C16H13BrO2 [P21], (100) surface; ML-DFT-r2SCAN; surface energy 0.03 J/m2